Estimates, from a fitted model

For each compound: ML-estimated Debye temperature [K]; ML-estimated Youngs modulus [gigapascals]; ML-estimated thermal conductivity k [W/(cm K)]
FeSrAsO | 302, 101, 0.0394
LaCu0.396Li0.004Te2 | 215, 69, 0.0117
Sm3ZrSb5 | 239, 101, 0.087
SrGe3Sn | 235, 64, 0.134
Mn3Ge2Te6 | 156, 36.4, 0.0160
Bi2Cu2YbSe2O4 | 226, 85, 0.0127
RhGe4 | 338, 147, 0.117
Sr2ZnSe0.72W0.28O6 | 396, 133, 0.0184
Ba10ZnCr6Si2O32F2 | 317, 71, 0.0144
MgCoSm4 | 192, 53, 0.0084
Ba0.85Ir4As2.4Ge9.6 | 268, 129, 0.0326
SeAl | 243, 45.1, 0.143
Ta0.97Zr0.03 (Im-3m) | 257, 179, 0.479
Co0.2Ni0.8Pd1.25In | 252, 125, 0.255
InNiPr (P-62m) | 225, 78, 0.096
TaSiSe2 | 237, 94, 0.086
CoV4Si | 556, 272, 0.122
CSn6Ti6 | 353, 161, 0.054
Ru5TbGe | 305, 181, 0.094
AuNd4NaO8 | 360, 147, 0.0146
NiScAs | 431, 185, 0.054
Li3Pt3Cl16O2 (P21) | 181, 23.3, 0.0140